Estimated by a model fitted to DFT

{"compound": "La2O3", "system": "Na(La) diffusing via V(La) carrying total charge -5, hexagonal", "method": "surrogate r2SCAN", "migration barrier [eV]": 1.67}
{"compound": "zinc-blende GaAs", "system": "Fe in place of one Ga atom next to O at an As site", "method": "ML-HSE06", "remark": "shallow levels aren't counted", "distance of the 0/-2 level below the conduction band [eV]": 0.05}
{"compound": "silicon", "system": "Cl at an interstitial site and one Mg atom in place of a host Si atom side by side", "method": "estimated HSE06", "Fermi-level-dependent binding energy at the conduction band's bottom [eV]": 1.58}
{"compound": "baddeleyite-type HfO2", "system": "single H interstitial next to the B-on-Hf substitution", "method": "ML-predicted HSE06", "binding energy (positive if they attract) (B_Hf(0) + H_i(+1) → B_Hf–H_i(+1)) [eV]": 1.03}
{"compound": "Al2O3", "space_group": "R-3c", "system": "As interstitial carrying total charge +3, corundum", "method": "surrogate r2SCAN", "migration barrier [eV]": 3.17}
{"compound": "3C-SiC", "system": "Au_C-B_C complex", "method": "ML-predicted HSE06", "complex binding energy with E_F at the conduction band's bottom [eV]": -0.17}
{"compound": "CaF2", "space_group": "Fm-3m", "system": "vacancy-assisted Ta on Ca sites (with V_Ca) [-1], fluorite-type", "method": "estimated r2SCAN", "diffusion barrier [eV]": 2.64}
{"compound": "wurtzite AlN", "system": "nearest-neighbor pair of Ta at an Al site and substitutional O on the N sublattice", "method": "estimated HSE06", "defect-pair binding energy for O_N(+1) + Ta_Al(+2) → O_N–Ta_Al(+3) [eV]": -1.51}
{"compound": "Hf0.5Zr0.5O2 in hafnia's polar orthorhombic form, with Hf and Zr in alternate (001) planes", "system": "Ga on Zr's site next to interstitial H", "method": "ML-estimated HSE06", "remark": "shallow levels aren't counted", "+1/0 ionization level above the VBM [eV]": 0.58}
{"compound": "wurtzite GaN", "system": "K atom occupying a Ga site next to a N atom at an interstitial site", "method": "ML-HSE06", "remark": "shallow levels aren't counted", "+3/+2 charge-state transition energy above the VBM [eV]": 0.11}
{"compound": "m-ZrO2", "system": "C at an interstitial site with C at a site normally held by Zr as its nearest neighbour", "method": "ML-estimated HSE06", "remark": "shallow levels aren't counted", "0/-2 ionization level above the VBM [eV]": 3.69}
{"compound": "2H-WS2", "space_group": "P63/mmc", "system": "extra Cu atom between lattice sites with Mo at a site normally held by W as its nearest neighbour", "method": "estimated HSE06", "neutral-state association energy [eV]": 0}
{"compound": "monoclinic Ga2O3", "system": "Cu in place of one Ga atom paired with a Sc_Ga substitution", "method": "ML-estimated HSE06", "binding energy of the 0 complex [eV]": 0.08}
{"compound": "bulk hexagonal BN", "system": "Al_B-Ba_B pair", "method": "ML-HSE06", "binding energy of the pair in charge state +2 [eV]": 1.15}
{"compound": "β-Si3N4", "system": "one Zr atom in place of a host Si atom directly beside Y substituting for Si", "method": "ML-HSE06", "remark": "shallow levels aren't counted", "(-1/-2) level measured from the valence band maximum [eV]": 4.83}
{"compound": "Y2O3", "system": "As on O moving with a neighbouring V_O carrying total charge +1, bixbyite", "method": "ML-r2SCAN", "diffusion barrier [eV]": 2.26}